Machine-learning estimates, not calculations

| Crystal | Space group | System | Theory | Migration barrier [eV] |
|---|---|---|---|---|
| silicon carbide | F-43m | V_C-mediated H_C diffusion, 3C, q = +1 | estimated hybrid DFT (HSE06) | 2.8 |
| CdTe | F-43m | S migration by the vacancy mechanism, zinc-blende, on Te's site, paired with a vacancy of Te, charge +2 | surrogate hybrid DFT (HSE06) | 1.15 |
| zirconia | P4_2/nmc | Sb hopping between interstitial positions, tetragonal, q = +5 | estimated hybrid DFT (HSE06) | 2.77 |
| gallium phosphide | F-43m | V_Ga-mediated Cd_Ga diffusion, zinc-blende, q = -4 | ML-hybrid DFT (HSE06) | 2.16 |